| compound | symmetry | case | method | remark | result |
|---|---|---|---|---|---|
| Hf4Co7Si6 | Im-3m | (111) surface | ML-r2SCAN meta-GGA | - | γ_surf 2.36 J/m2 |
| LaSb3Te6 | R-3m | Mg atom occupying a La lattice site (Mg_La), in the growth limit that most favours this defect | ML-r²SCAN+rVV10 with HSE06 band edges | further charges may be stable | formation energy with the Fermi level at midgap 0.28 eV |